Machine-learning estimates, not calculations

Ca2PI(10-14)/zinc indium telluride (001) interface; surrogate r²SCAN+rVV10; work of separation: 0.77 J/m^2